monoclinic MoDyCa2O6 [P21/c] | ML-r2SCAN+U and HSE06 | refractive index n: 2.1
tetragonal Sc8Ni [I4/mmm] | ML-r2SCAN meta-GGA | C66: 20 GPa